Task: estimate the ML-DFT (r2SCAN) result for amorphous SiO2/HfO2 with an oxide layer of 75% Ge and 25% Sm (remark: a learned potential made the glass; this method failed a lab check; the HfO2 is largely crystalline).
Answer: ΔV_T -0.169 V

Task: estimate the ML-DFT (r2SCAN) result for SiO2/HfO2 (amorphous, oxide dipole layer with Gd/Be = 75/25) (remark: a learned potential made the glass; this method failed a lab check; the HfO2 is largely crystalline).
Answer: ΔV_T -0.352 V

Q: What does ML-DFT (r2SCAN) give for SiO2/HfO2 (amorphous, oxide dipole layer with Ti/La = 75/25) (remark: a learned potential made the glass; this method failed a lab check; the HfO2 is largely crystalline)?
A: The ΔV_T is -0.219 V.

Q: What does ML-DFT (r2SCAN) give for SiO2/HfO2 (amorphous, oxide dipole layer with Ti/Al = 75/25) (remark: a learned potential made the glass; this method failed a lab check; the HfO2 is largely crystalline)?
A: The ΔV_T is 0.006 V.

Task: estimate the ML-DFT (r2SCAN) result for SiO2/HfO2 (amorphous, oxide dipole layer with Al/U = 75/25) (remark: a learned potential made the glass; this method failed a lab check; the HfO2 is largely crystalline).
Answer: ΔV_T 0.090 V

Q: What does ML-DFT (r2SCAN) give for SiO2/HfO2 (amorphous, oxide dipole layer with Ba/Ti = 75/25) (remark: a learned potential made the glass; this method failed a lab check; the HfO2 is largely crystalline)?
A: The ΔV_T is -1.120 V.

Q: What does ML-DFT (r2SCAN) give for SiO2/HfO2 (amorphous, oxide dipole layer with Ac/Na = 50/50) (remark: a learned potential made the glass; this method failed a lab check; the HfO2 is largely crystalline)?
A: The ΔV_T is -1.179 V.

Q: What does ML-DFT (r2SCAN) give for SiO2/HfO2 (amorphous, oxide dipole layer with Ga/Nb = 75/25) (remark: a learned potential made the glass; this method failed a lab check; the HfO2 is largely crystalline)?
A: The ΔV_T is 0.091 V.

Task: estimate the ML-DFT (r2SCAN) result for amorphous SiO2/HfO2 with a mixed-oxide dipole layer (50% Mg, 50% Po, 10.9×10¹⁴ cations/cm²) (remark: a learned potential made the glass; this method failed a lab check; the HfO2 is largely crystalline).
Answer: ΔV_T -0.691 V

Task: estimate the ML-DFT (r2SCAN) result for amorphous SiO2/HfO2 with a mixed-oxide dipole layer (50% Ag, 50% Rh, 3.6×10¹⁴ cations/cm²) (remark: a learned potential made the glass; this method failed a lab check; the HfO2 is largely crystalline).
Answer: ΔV_T -0.736 V

Task: estimate the ML-DFT (r2SCAN) result for the amorphous SiO2/HfO2 interface modified by a layer of niobium oxide (remark: a learned potential made the glass; this method failed a lab check; the HfO2 is largely crystalline).
Answer: ΔV_T -0.238 V

Task: estimate the ML-DFT (r2SCAN) result for SiO2/HfO2 (amorphous, oxide dipole layer with Ga/Th = 75/25) (remark: a learned potential made the glass; this method failed a lab check; the HfO2 is largely crystalline).
Answer: ΔV_T 0.017 V

Q: What does ML-DFT (r2SCAN) give for the amorphous SiO2/HfO2 interface modified by a layer of molybdenum oxide (remark: a learned potential made the glass; this method failed a lab check; the HfO2 is largely crystalline)?
A: The ΔV_T is -0.245 V.

Task: estimate the ML-DFT (r2SCAN) result for SiO2/HfO2 (amorphous, oxide dipole layer with Ca/Rb = 75/25) (remark: a learned potential made the glass; this method failed a lab check; the HfO2 is largely crystalline).
Answer: ΔV_T -1.215 V

Q: What does ML-DFT (r2SCAN) give for SiO2/HfO2 (amorphous, oxide dipole layer with Sr/Ta = 75/25) (remark: a learned potential made the glass; this method failed a lab check; the HfO2 is largely crystalline)?
A: The ΔV_T is -0.932 V.

Q: What does ML-DFT (r2SCAN) give for amorphous SiO2/HfO2 with an oxide layer of 50% Al and 50% Y, at 3.6×10¹⁴ cations/cm² (remark: a learned potential made the glass; this method failed a lab check; the HfO2 is largely crystalline)?
A: The ΔV_T is -0.171 V.